Task: estimate the ML-DFT-HSE06 result for Ho3Rb2S6Tl(02-27) surface (R-3m, #166) (from the bulk band edges) (remark: 4f levels left out).
Answer: E_vac − E_VBM 4.61 eV